crystal & space group & method & remark & minimum lattice thermal conductivity [W/(m K)] \\
\hline
Ca3Ag2Sn4 & C2/m & ML-r2SCAN & probably metallic, and in good metals electrons carry most of the heat & 0.48 \\
Mg$_2$Ni$_2$Cu & No. 71 & ML-r2SCAN & probably metallic, and in good metals electrons carry most of the heat & 1.0 \\
Ca$_6$Ti$_5$Tc$_3$I$_2$O$_{20}$ & No. 13 & ML-r2SCAN+U & - & 1.2 \\
Cu3TaTe2Se2 & Cmm2 & ML-r2SCAN+rVV10 & - & 0.48 \\
Ni3Pd2Si & Cmmm & ML-r2SCAN & probably metallic, and in good metals electrons carry most of the heat & 1.1 \\
SrCu2Ga2 & P21/c & ML-r2SCAN & probably metallic, and in good metals electrons carry most of the heat & 0.64 \\
ScAl3C3 & P63/mmc & ML-r2SCAN & - & 2.6 \\
TlNb$_2$O$_2$Cl$_7$ & No. 9 & ML-r2SCAN+U+rVV10 & - & 0.42 \\
PtSc$_4$Au$_3$ & No. 139 & ML-r2SCAN & probably metallic, and in good metals electrons carry most of the heat & 0.62 \\
KV3Se8 & P21/m & ML-r2SCAN & probably metallic, and in good metals electrons carry most of the heat & 0.40 \\
TaCoB & No. 11 & ML-r2SCAN & probably metallic, and in good metals electrons carry most of the heat & 1.6 \\
MgZnPt$_2$S$_4$ & No. 115 & ML-r2SCAN+rVV10 & - & 0.63 \\
Zr$_4$SnSiC$_2$ & No. 187 & ML-r2SCAN & probably metallic, and in good metals electrons carry most of the heat & 1.2 \\
NaCr$_4$O$_8$ & No. 87 & ML-r2SCAN+U & probably metallic, and in good metals electrons carry most of the heat & 1.6 \\
MnMoV2 & P4mm & ML-r2SCAN & probably metallic, and in good metals electrons carry most of the heat & 1.2 \\
Te$_2$VO$_4$ & No. 2 & ML-r2SCAN & probably metallic, and in good metals electrons carry most of the heat & 0.75 \\